- cubic ordered CsCd0.5Mg0.5Cl3 [Fm-3m]: ML-r2SCAN+U+rVV10 estimated bandgap 3.7 eV
- tetragonal FeCo2PdN [P4/mmm]: ML-r2SCAN estimated bandgap 0.0 eV
- tetragonal Mg6NbRh8O [I-4]: ML-r2SCAN estimated bandgap 0.0 eV
- tetragonal Mg6PdIn3 [P4/mmm]: ML-r2SCAN estimated bandgap 0.0 eV